Machine-learning estimates, not calculations

* Ir4Si5(001) on a WTe2(001) substrate: ML-estimated r²SCAN+rVV10 work of separation 1.1 J/m²
* BaNbO3(110) on an Ag(110) substrate: ML-estimated r²SCAN+rVV10 work of separation 1.2 J/m²
* ScB2(0001) on a MnAs(10-10) substrate: ML-estimated r²SCAN+rVV10 work of separation 2.9 J/m²
* Mo2N(001) on a V3Ge(100) substrate: ML-estimated r²SCAN+rVV10 work of separation 3.9 J/m²
* GdSb(100) on a TbZn(111) substrate: ML-estimated r²SCAN+rVV10 work of separation 2.1 J/m²
* Pm-3m ZrRh3(110) on Cmcm YGe3(010): ML-estimated r²SCAN+rVV10 work of separation 4.4 J/m²
* Ba(110)/CuAl2-type Ni2B(112): ML-estimated r²SCAN+rVV10 (remark: this method has passed no lab check, and failed one on pairs that react) work of separation 2.5 J/m²
* TmTl(111) on a NbSe2(0001) substrate: ML-estimated r²SCAN+rVV10 work of separation 1.9 J/m²